- YbPd2Ir (space group P-1): ML-r2SCAN meta-GGA RMS Fermi velocity 1.49 ×10⁵ m/s
- YLa2GaCo (space group P4/mmm): ML-r2SCAN meta-GGA R(550 nm) 52.5 %
- I4Fe5Ag (space group P4/mmm): ML-r2SCAN meta-GGA total magnon bandwidth W_mag 246 meV
- La2RhGa (space group P4/mmm): ML-r2SCAN meta-GGA elastic constant C12 57 GPa
- LaCo6Ru6B6 (space group R-3m): ML-r2SCAN meta-GGA R(550 nm) 55.7 %
- Eu2HgTl (space group Fm-3m): ML-r2SCAN meta-GGA transverse acoustic velocity 1.44 km/s
- BaSr3Ir12Ru3Rh9 (space group Pc): ML-r2SCAN meta-GGA λ × ρ0 14.7 ×10⁻¹⁶ Ω m²
- Nb6Ni2Pt5Rh6 (space group P-4m2): ML-r2SCAN meta-GGA elastic constant C13 199 GPa